ML estimates for known or invented materials (not simulated directly)

Q: What does ML-r2SCAN give for Sm3Ag6SbS10 (Pbam)?
A: The ε(0) is 21.

Task: estimate the ML-r²SCAN and r²SCAN+rVV10 result for TaCdAg3Se4S2 (P21).
Answer: ε(0) 9

Task: estimate the ML-r²SCAN+U and HSE06 result for radium nickel chromium oxide (RaNiCr2O8) (R-3, No. 148).
Answer: ε(0) 9

Task: estimate the ML-r2SCAN result for barium superoxide (Ba(O2)2) (C2, No. 5).
Answer: ε(0) 9

Task: estimate the ML-r²SCAN0 result for Sr9Y4C3O21 (P-1, No. 2).
Answer: ε(0) 15

Q: What does ML-r2SCAN give for yttrium gold sulfide (YAu3S3) (P2/c, No. 13)?
A: The ε(0) is 14.

Task: estimate the ML-r2SCAN result for LaSc(AlO3)2 (R-3, No. 148).
Answer: ε(0) 20

Task: estimate the ML-r²SCAN+U and HSE06 result for Sn2(SeO4)3 (Pcca, No. 54).
Answer: ε(0) 8

Q: What does ML-r2SCAN give for Sn2H2BrClO2 (P-1)?
A: The ε(0) is 19.

Task: estimate the ML-r2SCAN result for Sc3InO6 (Cmc21).
Answer: ε(0) 23

Task: estimate the ML-r2SCAN result for ScLuCO (R-3m, No. 166).
Answer: ε(0) 53

Task: estimate the ML-r2SCAN result for BeV2As2O11 (Pm, No. 6).
Answer: ε(0) 10